Note: every value here is a machine-learned estimate of the named method's result; none was calculated or measured. Some random noise has been added.

With ML-predicted HSE06 hybrid DFT, the binding energy of the complex (neutral defects, energy cost of separating the pair) for a complex of Se replacing O and C replacing Hf (Se_O–C_Hf) in monoclinic hafnia (P2_1/c) is 1.6 eV.
For a complex of Ga replacing Hf and Te replacing O (Ga_Hf–Te_O) in zircon-type HfSiO4, the Eb (neutral defects, positive = bound) at the ML-predicted HSE06 hybrid DFT level of theory is 3.2 eV.
In ML-predicted r2SCAN meta-GGA, the best-site segregation energy (interface minus semiconductor interior) associated with interstitial Cr at an interface site in the CoSi/Si(111) stack (remark: an idealized interface) is about -2.09 eV.
For a pair made of an As vacancy and a Fe interstitial defect in cubic BAs (#216), the binding energy of the complex (neutral pair from neutral constituents, energy cost of separating the pair) at the ML-predicted HSE06 hybrid DFT level of theory is 4.17 eV.
For a pair made of substitutional nitrogen and substitutional ruthenium in diamond-cubic Ge (Fd-3m), the association energy (neutral pair from neutral constituents, energy cost of separating the pair) expected from ML-predicted HSE06 hybrid DFT is 1.58 eV.
The table lists the ML-predicted r2SCAN meta-GGA segregation energy (final minus initial energy as the dopant leaves the semiconductor interior for the best interface site) for an interstitial Zr atom sitting between the Pb (fcc) film and the SiGe(001) surface (remark: an idealized interface) as -1.8 eV.
With ML-predicted HSE06 hybrid DFT, the association energy (energy released on pairing, with all species neutral) for an extra Zn atom on the monolayer immediately neighbouring a single Ti atom replacing Mo in ML MoSe2 is about 1.9 eV.
In ML-predicted HSE06 hybrid DFT, the binding energy E_b (positive if bound) for neutral pair from neutral constituents associated with substitutional gallium on the zinc site adjacent to interstitial zinc in zinc blende ZnTe is about 0.2 eV.
Next is a substitutional Co impurity adjacent to W at an interstitial site in silicon-I, where ML-predicted HSE06 hybrid DFT puts the binding energy (positive if they attract) (between neutral defects) at about 2.33 eV.
For a defect pair of Fe replacing Ge and C replacing Si in zincblende Si0.5Ge0.5 (an ordered alloy), the binding energy (positive if they attract) (between neutral defects) expected from ML-predicted HSE06 hybrid DFT is about 1.0 eV.
When an interstitial B atom attached to a monovacancy with one Ga substituted in its first shell in diamond cubic Si (#227) (remark: all defects neutral) is treated with ML-predicted HSE06 hybrid DFT, the incremental interstitial binding energy is 6.4 eV.
Property: binding energy (energy released on pairing) for neutral pair from neutral constituents; system: Pd on Ge's site next to interstitial Cr in zinc-blende SiGe (F-43m, an ordered alloy); ML-predicted HSE06 hybrid DFT value: 1.75 eV.
Within the ML-predicted r2SCAN+rVV10 approximation, the work of adhesion (energy per area to part the interface into relaxed surfaces, leaving the impurity where the energy is lower) for W(110)/Nb2O5(111) (B-type pentoxide type) with 4.0 atoms of N per square nanometre between film and substrate (remark: this method failed a lab check: a work of adhesion's change between two substrates) takes the value about 1.5 J m-2.
The ML-predicted r2SCAN+rVV10 film-substrate work of separation (including relaxation, with the impurity remaining on the surface where it is more stable) for TiN(001) on LiTaO3(11-20) (lithium niobate type) with Mn at 0.61 monolayer coverage between them (remark: this method failed a lab check: a work of adhesion's change between two substrates) is about 2.3 J m-2.
